Surrogate-model predictions.

compound; method; remark; result
junction between β-Al0.75In0.25GaO3 and β-(Al0.75In0.25)2O3 grown on β-Ga2O3(010); an ML model of a dielectric-dependent hybrid with spin–orbit coupling; this method failed a lab check; band offset CBM(β-Al1.5In0.5O3) − CBM(β-Al0.75In0.25GaO3) 0.30 eV
β-Al0.25In0.5Ga1.25O3/β-Al1.25Ga0.75O3 on β-Al0.75In0.25GaO3(010); an ML model of a dielectric-dependent hybrid with spin–orbit coupling; this method failed a lab check; band offset CBM(β-Al1.25Ga0.75O3) − CBM(β-Al0.25In0.5Ga1.25O3) 1.60 eV
junction between Sr0.5Pb0.5Zr0.75Hf0.25O3 and AgNbO3 grown on KNb0.25Sb0.75O3(001); an ML model of a dielectric-dependent hybrid with spin–orbit coupling; this method failed a lab check; band offset CBM(AgNbO3) − CBM(Sr0.5Pb0.5Zr0.75Hf0.25O3) -1.97 eV
junction between CaSn0.25Ti0.75O3 and Sr0.5Pb0.5Hf0.25Ti0.75O3 grown on CaZrO3(001); an ML model of a dielectric-dependent hybrid with spin–orbit coupling; this method failed a lab check; band offset CBM(Sr0.5Pb0.5Hf0.25Ti0.75O3) − CBM(CaSn0.25Ti0.75O3) -0.21 eV
junction between NaNbO3 and KNb0.5Sb0.5O3 grown on La0.5Bi0.5Ga0.75Sc0.25O3(001); an ML model of a dielectric-dependent hybrid with spin–orbit coupling; this method failed a lab check; band offset CBM(KNb0.5Sb0.5O3) − CBM(NaNbO3) 1.04 eV
β-Al0.5In0.5GaO3/β-Al0.5In0.25Ga1.25O3 on β-Al0.75Ga1.25O3(001); an ML model of a dielectric-dependent hybrid with spin–orbit coupling; this method failed a lab check; band offset CBM(β-Al0.5In0.25Ga1.25O3) − CBM(β-Al0.5In0.5GaO3) 0.29 eV
junction between BaHf0.75Ti0.25O3 and BaZr0.25Ti0.75O3 grown on KTaO3(001); an ML model of a dielectric-dependent hybrid with spin–orbit coupling; this method failed a lab check; band offset CBM(BaZr0.25Ti0.75O3) − CBM(BaHf0.75Ti0.25O3) -0.84 eV
SrGeO3/SrTiO3 on BaSn0.25Ti0.75O3(001); an ML model of a dielectric-dependent hybrid with spin–orbit coupling; this method failed a lab check; band offset CBM(SrTiO3) − CBM(SrGeO3) 1.38 eV
junction between BaSnO3 and CaHf0.5Sn0.5O3 grown on KTaO3(001); an ML model of a dielectric-dependent hybrid with spin–orbit coupling; this method failed a lab check; band offset CBM(CaHf0.5Sn0.5O3) − CBM(BaSnO3) 3.12 eV
β-Al0.75Ga1.25O3/β-Al0.25In0.25Ga1.5O3 on β-Al1.25Ga0.75O3(001); an ML model of a dielectric-dependent hybrid with spin–orbit coupling; this method failed a lab check; band offset CBM(β-Al0.25In0.25Ga1.5O3) − CBM(β-Al0.75Ga1.25O3) -0.77 eV
junction between Sr0.5Ca0.5HfO3 and La0.5Bi0.5ScO3 grown on SrTiO3(001); an ML model of a dielectric-dependent hybrid with spin–orbit coupling; this method failed a lab check; band offset CBM(La0.5Bi0.5ScO3) − CBM(Sr0.5Ca0.5HfO3) -1.37 eV
junction between β-AlGaO3 and β-AlIn0.25Ga0.75O3 grown on β-Al0.75In0.5Ga0.75O3(010); an ML model of a dielectric-dependent hybrid with spin–orbit coupling; this method failed a lab check; band offset CBM(β-AlIn0.25Ga0.75O3) − CBM(β-AlGaO3) -0.41 eV